Predictions of a model fitted to DFT for possibly hypothetical materials (not simulated directly).

| crystal | theory | remark | work of separation [J/m²] |
|---|---|---|---|
| Rh (111) on top of Ni2Si (101) (Co2Si structure) | ML-r²SCAN+rVV10 | this method failed a lab check | 4.51 |
| Ru (0001) on top of NaTaO3 (010) (orthorhombic perovskite structure) | ML-r²SCAN+rVV10 | this method failed a lab check | 0.74 |
| Bi(0001) on Bi2O3(010) (bismite structure) | ML-r²SCAN+rVV10 | this method failed a lab check | 0.30 |
| Sb (0001) on top of OsB2 (110) (ruthenium diboride structure) | ML-r²SCAN+rVV10 | this method failed a lab check | 1.14 |
| Ni (111) on top of NiGe (011) (MnP structure) | ML-r²SCAN+rVV10 | this method failed a lab check | 3.01 |
| Co (0001) on top of YB2 (10−11) (aluminium diboride structure) | ML-r²SCAN+rVV10 | this method failed a lab check | 3.30 |
| K (110) on top of TiSi2 (111) (C54 structure) | ML-r²SCAN+rVV10 | this method failed a lab check | 1.00 |
| Cu (001) on top of TeO2 (100) (paratellurite structure) | ML-r²SCAN+rVV10 | this method failed a lab check | 0.74 |